# Neural-network predictions for known or invented materials (not calculations)

ML-r²SCAN run on Zn2Pt8Sc [Immm, #71] finished: reflectance at 650 nm = 60.7 %
ML-r²SCAN run on Ni3MgAs [C2/m] finished: reflectance at 650 nm = 58.5 %
ML-r2SCAN+rVV10 run on YSc4Se3O2 [R3m] finished: reflectance at 650 nm = 48.6 %
ML-r²SCAN run on Ru2ScGe2 [Pmm2, #25] finished: reflectance at 650 nm = 49.7 %
ML-r²SCAN run on VYGe3 [P6_3/mmc, #194] finished: reflectance at 650 nm = 54.6 %
ML-r²SCAN run on Mg2Ir3Ge [Cmmm] finished: reflectance at 650 nm = 49.0 %
ML-r²SCAN run on TaRuDy [Pnma, #62] finished: reflectance at 650 nm = 52.7 %
ML-r²SCAN run on SnCu9In2Al2Na3 [Imma, #74] finished: reflectance at 650 nm = 66.7 %